Estimated by a model fitted to DFT

With surrogate r2SCAN+rVV10, we obtain for K₂SnCl₆(110)/LaVO₄(001) a work of separation of 0.31 J/m².

Calculations on the Cd(0001)–HfSiO₄(100) (zircon type) interface with surrogate r2SCAN+rVV10 (remark: this method failed a lab check: a work of adhesion's change between two substrates) yield a work of separation of 0.49 J/m².